ML estimates for real and hypothetical materials (not simulated directly).

[ML-HSE06 with spin–orbit coupling] junction between AlPSb (Sb fraction 0.75) and AlAsSb (Sb fraction 0.875) on InP(001) (remark: this method failed a lab check): hole barrier from the first layer into the second = -0.18 eV
[ML-r2SCAN+rVV10] monolayer α-In2Se3 (tetrahedral In down) on WSi2(110): unrelaxed work of separation = 1.67 J/m²
[ML-r2SCAN+rVV10 with HSE06 band edges] Pbcn dimolybdenum carbide (010) deposited on R-3c neodymium aluminate (10-14), lattice match 3 (remark: this method failed a lab check; 4f levels left out): electron barrier = 1.54 eV
[ML-r2SCAN+rVV10] Ga6Sb4Te3 (Cc): mean lattice thermal conductivity with one isotope of each element at 300 K by the Boltzmann equation in r2SCAN = 5.6 W/(m K)